Predictions of a model fitted to DFT (not first-principles results):

ML-r2SCAN+rVV10 predicts that C13H8ClNO3 (space group P-1) has a hole effective mass m_h* of 8.0 m₀.
ML-r2SCAN+rVV10 with HSE06 band edges gives rock-salt NdN(100) contacted by rhombohedral SrSn₂As₂(0001) (remark: this method failed a lab check; 4f levels left out) an n-type barrier height of -0.13 eV.
ML-r2SCAN+U predicts that U₂Ta₆O₁₉ (space group Cmcm, No. 63) has an E_form of -3.30 eV atom⁻¹.
ML-r²SCAN predicts that Ba₃InIr₃O₁₀ (space group P6₃/mmc, No. 194) has a bulk modulus B of 138 GPa.
ML-r2SCAN with hybrid band edges predicts that the a-Ge₀.₆Pr₀.₄O₁.₈/GaN insulator-semiconductor interface (remark: a learned potential made the glass; this method failed a lab check; 4f levels left out) has a conduction band offset of Ge₀.₆Pr₀.₄O₁.₈ with respect to GaN of 1.38 eV.
ML-r²SCAN predicts that the LuMo/a-HfO₂ interface (remark: a learned potential made the glass) has an unrelaxed work of adhesion of 3.59 J/m2.
ML-r²SCAN gives Y2Sc3Ta4Ru6 (space group Fddd) (remark: without LO-TO splitting) a highest phonon wavenumber at q = 0 (without LO–TO splitting) of 297 cm-1.
ML-r2SCAN with HSE06 band edges gives a Ca self-interstitial (Caᵢ) in Ca₂ZnO₃ (space group Pnma, No. 62) (remark: further charges may be stable) an ε(+1/0) − E_v of 4.39 eV.
ML-r²SCAN predicts that ordered Cs₁.₅Na₀.₅BeH₄ (space group P3̄m1, No. 164) has an E_form of -0.34 eV atom⁻¹.
ML-PBEsol+U predicts that Ca₂PtIrO₆ (space group C2/m, No. 12) has an ion-clamped dielectric constant of 11.4.
ML-r2SCAN with HSE06 band edges gives an O antisite on the K site (O_K) in K₃H₅P₄O₁₄ (space group C2/c, No. 15) (at the allowed chemical potentials that minimize its formation energy) (remark: further charges may be stable) a formation energy with the Fermi level at midgap of 1.35 eV.
ML-HSE06 predicts that the (101̄) surface of ordered In₀.₅Al₀.₅F₃ (space group C2/m, No. 12) (from the bulk band edges) has a valence band maximum below the vacuum level of 12.06 eV.